Output of a DFT surrogate (not first-principles results):

[ML-r2SCAN meta-GGA] crystalline Mo3NbN4/Al2O3 interface (remark: a learned potential made the glass): rigid work of separation = 1.53 J m-2
[ML-r2SCAN meta-GGA] crystalline WTiC2/HfO2 interface (remark: a learned potential made the glass): rigid work of separation = 1.56 J m-2